Estimates, from a fitted model

Columns: ML-estimated linear coefficient of thermal expansion [10⁻⁶ K⁻¹]; ML-estimated volume per atom [Å³]; ML-estimated thermal conductivity [W/(m K)]; ML-estimated bulk modulus B [GPa]; ML-estimated Debye temperature [K]
Sr0.91Ca0.09CO3 is 22.9 12.81 1.13 62 420
BaLi0.97Na0.03F2.8O0.1 (Pm-3m) is 27.8 13.01 2.59 73 400
Ho(AlSi)2 is 10.8 19.80 39.6 86 390
LaSiReRh is 8.5 19.08 7.5 129 240
Ni2InC is 12.3 11.95 25.4 150 320
Zn6Sb6Te2Pt3O27 is 10.1 12.49 2.33 116 360
W2Ni is 7.1 14.09 24.9 299 380
TlAsS (P21/c) is 23.0 25.7 0.83 22.2 140
Ni0.99Gd0.01SeO4 is 12.8 11.76 5.5 74 420
PrBe13 is 8.4 9.96 43.2 111 890
Sn2Hg3Se2 is 21.0 25.9 4.18 39.0 130
Mn2O is 15.6 11.64 9.9 117 440
KZrBrF10 is 31.9 15.75 0.88 15.8 220
Mn4N0.776C0.024 (Pm-3m, no. 221) is 14.5 11.77 11.5 143 470
La0.95Pr0.05B3O6 is 10.4 10.55 4.33 125 560
Ta15In4Rh6S10 is 8.6 17.80 1.98 138 230